Surrogate-model predictions

ML-predicted r2SCAN+rVV10 gives an orthorhombic YFeO3(100)/orthorhombic GdAlO3(100) stack an interface separation energy of 3.66 J/m^2. ML-predicted r2SCAN+rVV10 predicts that CuAu(101) on MgF2(100) (rutile structure) (remark: this method failed a lab check: a work of adhesion's change between two substrates) has a work of interfacial separation per unit area of 0.39 J/m^2. ML-predicted r2SCAN+rVV10 predicts that a cubic SrTiO3(110)/chalcopyrite CaGeN2(110) stack has an interface separation energy of 1.25 J/m^2. ML-predicted r2SCAN+rVV10 gives a CsCl-type HoHg(111)/413 MAX phase AlTi4N3(0001) stack an interface separation energy of 3.14 J/m^2.